- CaAl6Fe9Co5 (Pmmm, orthorhombic): ML-DFT-r2SCAN plasma frequency 3.69 eV
- K0.5Na0.5Nb0.75Sb0.25O3/SrHfO3 on PbTiO3(001): an ML model of a dielectric-dependent hybrid with spin–orbit coupling (remark: this method failed a lab check) E_c(SrHfO3) - E_c(K0.5Na0.5Nb0.75Sb0.25O3) 2.91 eV
- Al12Fe7Si4Pt (I4/mmm): ML-DFT-r2SCAN rigidity modulus 110 GPa
- Sr4As2O(001) [I4/mmm] with a Si2N2O(110) [Cmc21] overlayer: ML-r2SCAN+rVV10 with HSE06 band edges E_v(Si2N2O) - E_v(Sr4As2O) -2.77 eV
- AgCo (Pm-3m, cubic), V(Ag)^{0}, Ag-rich: ML-DFT-r2SCAN energy of formation 0.59 eV
- Zr (P6/mmm), dilute Ga solute: ML-DFT-r2SCAN solution energy relative to the elemental solute -0.85 eV
- Na14BeV6B2O26 (P1, triclinic): ML-r2SCAN+rVV10 predicted E_gap 3.86 eV
- ZnCo3Ga8O16 (P-4m2, tetragonal): ML-DFT-HSE06 predicted E_gap 3.31 eV
- Fe–Nb–Si–P metallic glass (68 at.% Fe, 12 at.% Nb, 10 at.% Si and 10 at.% P): ML-DFT-r2SCAN (remark: a learned potential made the glass; the modulus is about 15% above a fully relaxed glass's) Young modulus 152 GPa
- Ca4Y6O12Se (I-43m, cubic): ML-r2SCAN+rVV10 rigidity modulus 42.0 GPa
- Mg12Al3InPd6Ru2 (P4/mmm, tetragonal): ML-DFT-r2SCAN enthalpy of formation -0.49 eV atom⁻¹
- Ag2ZnO4 (Fd-3m, cubic): ML-DFT-r2SCAN rigidity modulus 37.7 GPa
- CuAl5 (P4/mmm), (203) surface: ML-r2SCAN+rVV10 E_vac − E_F 4.24 eV
- HoAgS2 (P43212): ML-r2SCAN+rVV10 electron effective mass m* 0.68 mₑ
- Cs2Rb3Cd5P5Se20 (P21/c, monoclinic): ML-DFT-HSE06 predicted E_gap 2.63 eV
- Mg9Sb3Pt2Rh (P3, trigonal): ML-r2SCAN+rVV10 predicted E_gap 0.00 eV
- ZrPd2(001) surface (Immm, orthorhombic): ML-r2SCAN+rVV10 E_vac − E_F 4.57 eV
- Hf5O2N (C2/c, monoclinic): ML-DFT-r2SCAN electron-phonon resistivity at 300 K 95 uOhm cm
- iron (I4/mmm, tetragonal), dilute solid solution of titanium: ML-DFT-r2SCAN solution energy relative to the elemental solute -0.53 eV
- amorphous strontium zirconium hafnium oxide (Zr/(Sr+Zr+Hf) = 0.07, Hf/(Sr+Zr+Hf) = 0.07): ML-r2SCAN+rVV10 (remark: a learned potential made the glass) gravimetric density 4.81 g cm⁻³
- TiIr3 on diamond(001): ML-r2SCAN with HSE06 band edges (remark: this method failed a lab check) Schottky barrier height for electrons 4.33 eV
- Mo(110)/Sc2O3(110) stack: ML-r2SCAN+rVV10 with HSE06 band edges Schottky barrier height for electrons 1.67 eV
- Eu2O2(TiN2) (P-3m1, trigonal): ML-DFT-r2SCAN plasma frequency 0.80 eV
- amorphous Si81Cu19 oxynitride with 54% N: ML-r2SCAN+rVV10 (remark: a learned potential made the glass) energy of formation -1.67 eV atom⁻¹